Task: estimate the ML-r2SCAN+rVV10 with HSE06 band edges result for rhombohedral Bi(0001) on a trigonal La₂O₃(0001) substrate (remark: this method failed a lab check).
Answer: φ_Bn 2.82 eV

Task: estimate the ML-r2SCAN+rVV10 with HSE06 band edges result for tetragonal TaMoN(001) on a rhombohedral MgPSe₃(0001) substrate, fit 2 (remark: this method failed a lab check).
Answer: φ_Bn 0.75 eV

Task: estimate the ML-r2SCAN+rVV10 with HSE06 band edges result for P63/mmc RhTe(10-10) on F-43m GaP(100) (remark: this method failed a lab check).
Answer: φ_Bn 1.38 eV

Q: What does ML-r2SCAN+rVV10 with HSE06 band edges give for hexagonal V₂AlC(101̄0) on a trigonal Mg₃Sb₂(101̄1) substrate, fit 2 (remark: this method failed a lab check)?
A: The φ_Bn is 0.17 eV.

Q: What does ML-r2SCAN+rVV10 with HSE06 band edges give for tetragonal In(101) on a cubic GaAs(111)B substrate, fit 3 (remark: this method failed a lab check)?
A: The φ_Bn is 0.92 eV.

Task: estimate the ML-r2SCAN+rVV10 with HSE06 band edges result for P63/mmc Ti(10-11) on P42/nmc ZrO2(100) (remark: this method failed a lab check).
Answer: φ_Bn 0.84 eV

Q: What does ML-r2SCAN+rVV10 with HSE06 band edges give for cubic Nb₃Ge(111) on an orthorhombic Y₃GaO₆(110) substrate (remark: this method failed a lab check)?
A: The φ_Bn is 1.45 eV.

Q: What does ML-r2SCAN+rVV10 with HSE06 band edges give for orthorhombic Ti₆Ge₅(010) on a tetragonal InGaP₂(100) [zincblende (110)] substrate (remark: this method failed a lab check)?
A: The φ_Bn is 0.80 eV.

Q: What does ML-r2SCAN+rVV10 with HSE06 band edges give for tetragonal Fe₂B(101) on a cubic Si(111) substrate (remark: this method failed a lab check)?
A: The φ_Bn is 0.49 eV.

Task: estimate the ML-r2SCAN+rVV10 with HSE06 band edges result for cubic Co₂MnSi(110) on a tetragonal PbTiO₃(100) substrate (remark: this method failed a lab check).
Answer: φ_Bn 0.67 eV

Q: What does ML-r2SCAN+rVV10 with HSE06 band edges give for orthorhombic TaNi₃(100) on a cubic TlBr(110) substrate (remark: this method failed a lab check)?
A: The φ_Bn is -0.04 eV.

Q: What does ML-r2SCAN+rVV10 with HSE06 band edges give for cubic CoSi(100) on a tetragonal ZnF₂(110) substrate (remark: this method failed a lab check)?
A: The φ_Bn is 1.36 eV.

Q: What does ML-r2SCAN+rVV10 with HSE06 band edges give for W(100) (Pm3̄n) on a trigonal Y₂O₃(011̄1) substrate (remark: this method failed a lab check)?
A: The φ_Bn is 1.83 eV.

Q: What does ML-r2SCAN+rVV10 with HSE06 band edges give for cubic Ir(100) on a rhombohedral CdCN₂(011̄2) substrate (remark: this method failed a lab check)?
A: The φ_Bn is 2.03 eV.

Task: estimate the ML-r2SCAN+rVV10 with HSE06 band edges result for cubic TiN(100) on a rhombohedral FeBO₃(0001) substrate (remark: this method failed a lab check).
Answer: φ_Bn 1.06 eV

Task: estimate the ML-r2SCAN+rVV10 with HSE06 band edges result for cubic Ag(100) on a 4H SiC(112̄0) substrate (remark: this method failed a lab check).
Answer: φ_Bn 1.67 eV